crystal  symmetry  method  remark  estimated energy gap [eV]
monoclinic NiMg(SeS₄)₂  P2₁/c, monoclinic  ML-HSE06  -  1.93
monoclinic Mg₂CsTa₂O₈  C2/c, monoclinic  ML-HSE06  -  2.43
K3As  Fm-3m  ML-HSE06  -  1.23
NbTl3GaSbO10  Pnma  ML-HSE06  -  0.97
orthorhombic PbTe₅O₁₁  Cmme, orthorhombic  ML-GW (G0W0 from r2SCAN)  -  4.66
tetragonal LiY(CO₃)₂  I4̄2d, tetragonal  ML-DD-r2SCANH with spin-orbit coupling  -  9.49
orthorhombic GaPO₄ (gallium phosphate)  Cmmm, orthorhombic  ML-HSE06  -  4.14
monoclinic C₁₂H₈N₂O₆U  Cc, monoclinic  ML-DD-RSH-CAM with spin-orbit coupling  -  5.65
rhombohedral LaMoN₃  R3c, rhombohedral  ML-HSE06  -  1.97
PtAlO2  R-3m  ML-HSE06  -  0.00
triclinic BaNa₂Te₂  P1̄, triclinic  ML-HSE06  -  2.86
Ca2BiAlO6  P21/m  ML-HSE06  -  2.68
orthorhombic HgCdTeSe  I2₁2₁2₁, orthorhombic  ML-HSE06  -  0.53
trigonal KNaCeBr₆  P3̄1c, trigonal  ML-HSE06  -  2.63
monoclinic DyZr₃N₂  Pc, monoclinic  ML-HSE06  4f levels left out  0.00
orthorhombic CsMgScSe₃  Cmcm, orthorhombic  ML-HSE06  -  2.82
trigonal Rb₂Sr₂Si₂O₇  P3̄1m, trigonal  ML-HSE06  -  5.95
cubic BeIn₂S₄  Fd3̄m, cubic  an ML model of an optimally tuned hybrid with spin-orbit coupling  -  2.60
triclinic C₃₆H₁₂F₄N₄  P1̄, triclinic  ML-HSE06  -  1.67
monoclinic NH₄SbO₂  P2₁/c, monoclinic  ML-HSE06  -  4.10
rhombohedral Sn₈SeS₇  R3, rhombohedral  ML-HSE06  -  1.56
La8Ga7AlO24  P-1  ML-HSE06  -  5.60
LaLuH2O4  Cmcm  ML-HSE06  -  5.53
BaZn(CO3)2  R-3  ML-HSE06  -  5.86